Values estimated by a neural network for materials that may not exist (not simulated directly)

Task: estimate the ML-r²SCAN result for intermetallic CaSrMgHf (#216).
Answer: total solar absorptance of an opaque surface 39.2 %

Task: estimate the ML-r²SCAN result for Sr<sub>5</sub>Ca<sub>8</sub>MgSiPd (#1).
Answer: total solar absorptance of an opaque surface 35.9 %

Task: estimate the ML-r²SCAN result for intermetallic Al<sub>2</sub>PdAgGa<sub>4</sub> (#38).
Answer: total solar absorptance of an opaque surface 30.6 %

Q: What does ML-r²SCAN give for intermetallic TaPtRhIr (#6)?
A: The total solar absorptance of an opaque surface is 43.6 %.

Q: What does ML-r²SCAN give for intermetallic Ba<sub>2</sub>Mg<sub>4</sub>InGa<sub>3</sub> (#115)?
A: The total solar absorptance of an opaque surface is 39.9 %.

Task: estimate the ML-r²SCAN result for NpSiSe (P4/nmm).
Answer: total solar absorptance of an opaque surface 55.1 %

Q: What does ML-r²SCAN give for intermetallic Ti<sub>9</sub>Ga<sub>3</sub>Ni<sub>2</sub>Pd (#65)?
A: The total solar absorptance of an opaque surface is 41.6 %.

Q: What does ML-r²SCAN give for intermetallic Ta<sub>2</sub>AlPd<sub>9</sub> (#123)?
A: The total solar absorptance of an opaque surface is 41.4 %.

Task: estimate the ML-r²SCAN result for calcium strontium iridium silicide (Ca<sub>2</sub>SrIr<sub>3</sub>Si<sub>4</sub>) (#115).
Answer: total solar absorptance of an opaque surface 38.1 %

Q: What does ML-r²SCAN give for Bi<sub>2</sub>Pd<sub>4</sub>GeAg<sub>3</sub> (#115)?
A: The total solar absorptance of an opaque surface is 35.3 %.

Task: estimate the ML-r²SCAN result for AlFeSiIr<sub>2</sub>Pd<sub>6</sub> (#10).
Answer: total solar absorptance of an opaque surface 36.2 %

Task: estimate the ML-r²SCAN+rVV10 result for intermetallic DyInBi<sub>2</sub> (#227).
Answer: total solar absorptance of an opaque surface 36.6 %